Machine-learning estimates, not calculations

| formula | symmetry | case | functional | remark | result |
|---|---|---|---|---|---|
| diamond cubic Si | Fd-3m | Pd_Si-Cr_i pair | ML-estimated HSE06 | shallow levels aren't counted | +1/0 ionization level above the VBM 0.36 eV |
| wurtzite AlN | P63mc | Mn occupying one Al site and an interstitial O atom side by side | estimated HSE06 | shallow levels aren't counted | transition level above valence band (+2/+1) 0.48 eV |
| wurtzite GaN | P63mc | Hf on Ga's site next to interstitial N | estimated HSE06 | shallow levels aren't counted | transition level above valence band (+1/0) 1.7 eV |
| zinc-blende InP | F-43m | complex of a Fe atom occupying an In site and an O atom occupying a P site | ML-predicted HSE06 | shallow levels aren't counted | transition level for +1/0 relative to the VBM 0.17 eV |
| rhombohedral perovskite LaAlO3 | - | substitutional Y on the Al sublattice beside Ca at a La site | estimated HSE06 | shallow levels aren't counted | location of ε(0/-1) above the valence band edge 0.56 eV |
| hexagonal BN | - | aluminum atom occupying a boron site next to a Na_B substitution | ML-estimated HSE06 | shallow levels aren't counted | +1/0 ionization level above the VBM 0.27 eV |
| 2H-MoS2 | - | vacant Mo site beside Nb at a Mo site | ML-estimated HSE06 | shallow levels aren't counted | -1/-2 level, VBM-referenced 0.65 eV |
| beta-Si3N4 | P63/m | Sn_Si-V_Si complex | surrogate HSE06 | shallow levels aren't counted | transition level above valence band (0/-1) 1.31 eV |
| InGaZnO4 | P2/m | Ga_O substitution paired with W replacing an In atom, an ordered alloy | surrogate HSE06 | shallow levels aren't counted | transition level above valence band (+4/+3) 1.09 eV |
| cubic Y2O3 | Ia-3 | 1NN complex of substitutional Sn on the Y site with a single N atom replacing O | ML-HSE06 | shallow levels aren't counted | ε(+5/+4) above the valence band maximum 0.55 eV |
| diamond | - | S_C-O_i pair | estimated HSE06 | shallow levels aren't counted | ε(0/-1) − E_V 4.59 eV |
| β-Ga2O3 | - | Li on Ga's site next to interstitial F | ML-predicted HSE06 | shallow levels aren't counted | -2/-3 level, VBM-referenced 2.57 eV |
| polar orthorhombic HfO2 | - | Lu at a Hf site next to N substituting for O | estimated HSE06 | shallow levels aren't counted | transition level above valence band (+4/+2) 1.19 eV |
| cubic BAs | F-43m | Br_As substitution paired with a H_i interstitial | estimated HSE06 | shallow levels aren't counted | transition level above valence band (+1/0) 1.33 eV |
| Hf0.5Zr0.5O2 in hafnia's polar orthorhombic form, with Hf and Zr in alternate (001) planes | - | nearest-neighbour pair of Y substituting for Zr and Zn at a site normally held by Zr | ML-predicted HSE06 | shallow levels aren't counted | -1/-3 ionization level above the VBM 1.5 eV |
| alpha-Al2O3 | - | Fe_Al-Cu_i pair | surrogate HSE06 | shallow levels aren't counted | transition level above valence band (+2/+1) 2.63 eV |
| germanium | - | Sb atom occupying a Ge site next to a Na_i interstitial | surrogate HSE06 | shallow levels aren't counted | transition level above valence band (+2/0) 0.62 eV |
| zinc-blende SiGe | F-43m | N on the Si sublattice in the first coordination shell of a vacancy on the Si sublattice, an ordered alloy | ML-HSE06 | shallow levels aren't counted | ε(+1/0) − E_V 0.08 eV |
| 4H-SiC | - | nearest-neighbor pair of an O_i interstitial and Cl on the Si site | estimated HSE06 | shallow levels aren't counted | thermodynamic +1/0 level above the valence band 2.26 eV |
| rutile TiO2 | P42/mnm | complex of Co at an interstitial site and one In atom in place of a host Ti atom at nearest-neighbour separation | ML-HSE06 | shallow levels aren't counted | position of the +1/0 level above the VBM 2.37 eV |
| zinc-blende CdTe | - | vacancy on the Te sublattice with O at a site normally held by Te as its nearest neighbour | surrogate HSE06 | shallow levels aren't counted | +2/0 level, VBM-referenced 1.07 eV |
| baddeleyite (ZrO2) | - | Lu on Zr's site next to Na on Zr's site | ML-estimated HSE06 | shallow levels aren't counted | -1/-2 charge-state transition energy above the VBM 1.13 eV |
| hexagonal La2O3 | - | single Mg atom replacing La and the S_O substitutional defect side by side | ML-predicted HSE06 | shallow levels aren't counted | ε(+7/+5) referenced to the valence band edge 0.64 eV |
| low quartz (SiO2) | - | scandium at a silicon site beside carbon in place of one oxygen atom | estimated HSE06 | shallow levels aren't counted | transition level above valence band (+1/0) 3.92 eV |